| compound | symmetry | theory | Drude plasma energy ħΩ_p [eV] |
|---|---|---|---|
| BiRuAu | P213 | ML-r2SCAN+rVV10 | 2.24 |
| Ag2Ga2V5Zr10 | Imm2 | ML-r2SCAN | 1.58 |